Estimates, from a fitted model

# ML-estimated indentation hardness [GPa]; ML-estimated thermal conductivity [W m⁻¹ K⁻¹]; ML-estimated polycrystalline bulk modulus [GPa]; ML-estimated melting temperature T_m [kelvins]; ML-estimated Young's modulus [GPa]
CoBr$_3$ 1.27, 1.28, 14.9, 500, 23.3
Ga10Te3 1.37, 16.0, 40.3, 670, 55
tetragonal Al$_{0.77}$GdSi$_{1.23}$ (I4$_1$/amd) 4.46, 14.9, 83, 1700, 134
hexagonal Ti$_{0.5}$Zr$_{0.5}$B$_2$ (P6/mmm) 23.6, 107, 241, 3400, 548
MnGe2 4.69, 10.6, 93, 1000, 151
Zn$_{11}$Tl$_2$ 1.83, 38.5, 63, 620, 67
Zr$_{0.18}$Hf$_{0.82}$C$_{0.87}$ 22.4, 33.0, 228, 3700, 412
hexagonal Cr$_2$AlO (P6$_3$/mmc) 6.6, 8.4, 139, 1700, 201
Sr3Hf2ZrNiAs4 (Pm) 5.4, 2.76, 77, 1800, 106
N5Ta6 21.4, 23.2, 315, 2800, 449
Cu$_{1.1}$Pt$_{0.249}$Ti$_{0.581}$Pd$_{0.14}$Bi$_{0.97}$S$_{2.96}$ 2.13, 0.73, 60, 1100, 62
PdFe$_6$Ge 4.73, 15.0, 139, 1400, 151
TiAlMo2F2 7.2, 3.73, 148, 1600, 181
Ru$_3$Hf 3.87, 33.3, 237, 2400, 281
PdAl$_3$ 6.6, 42.6, 117, 1300, 154
GaSi$_2$ 6.0, 30.4, 78, 830, 111